Rough figures, taken from calculations and perturbed at random

hafnon, HfSiO4, Pt in interstitial configuration in the +2 charge state / approximate r2SCAN / rate-limiting migration barrier (along [0 0 1]) 1.17 eV